Estimates for ideal, clean interfaces

Within estimated r²SCAN+rVV10, P6/mmm ThIr5(11-21) on P63/mmc Na3Sb(0001) (remark: this method failed a lab check: work of separation) is found to have a work of separation of 1.68 J/m².
Within estimated r²SCAN+rVV10, Fm-3m InTe(111) on P-6m2 ZrTe(10-10) is found to have a work of separation of 0.56 J/m².
Fm-3m Cu(111) on R3m NiS(11-20) was studied in estimated r²SCAN+rVV10, where its work of separation equals 2.14 J/m².
F-43m LiAlSi(110) on R-3m NaYS₂(10-14) was studied in estimated r²SCAN+rVV10, where its work of separation equals 0.73 J/m².
Pa-3 CuS₂(110) on Pnma LaGaO₃(001) was studied in estimated r²SCAN+rVV10 (remark: this method failed a lab check: work of separation), where its work of separation equals 0.9 J/m².
P6/mmm YSi₂(10-11) on Pbcm TlF(100) was studied in estimated r²SCAN+rVV10 (remark: this method failed a lab check: work of separation), where its work of separation equals 0.38 J/m².
Within estimated r²SCAN+rVV10, P6/mmm BaAg₅(10-10) on Fm-3m VN(100) is found to have a work of separation of 1.2 J/m².
P-6m2 MoP(10-10) on Pnma Ca₃SiO(001) was studied in estimated r²SCAN+rVV10 (remark: this method failed a lab check: work of separation), where its work of separation equals 1.75 J/m².
P6₃/mmc PdTe(10-11) on Pnma SrCaGe(001) was studied in estimated r²SCAN+rVV10 (remark: this method failed a lab check: work of separation), where its work of separation equals 1.51 J/m².
P6/mmm BaAg₅(11-21) on P6₃/mmc Ti(10-10) was studied in estimated r²SCAN+rVV10, where its work of separation equals 2.38 J/m².
Pm-3m NbO(100) on F-43m BP(110) was studied in estimated r²SCAN+rVV10 (remark: this method failed a lab check: work of separation), where its work of separation equals 2.88 J/m².
Within estimated r²SCAN+rVV10, Pnma IrGe(011) on P-6m2 NbN(10-10) is found to have a work of separation of 1.42 J/m².
P6₃/mmc Ti₂InN(0001) on I4/m Ga₂Te₅(100) was studied in estimated r²SCAN+rVV10 (remark: this method failed a lab check: work of separation), where its work of separation equals 2.71 J/m².
Within estimated r²SCAN+rVV10, R-3c Ti₂O₃(01-12) on Pm-3m NbRh₃(110) is found to have a work of separation of 2.66 J/m².
Within estimated r²SCAN+rVV10, R3c ZnSnO₃(11-20) on Immm Na₂PtO₂(001) is found to have a work of separation of 1.49 J/m².
Cc Cu2SiSe3(010) on Fd-3m La2Hf2O7(110) was studied in estimated r²SCAN+rVV10, where its work of separation equals 0.97 J/m².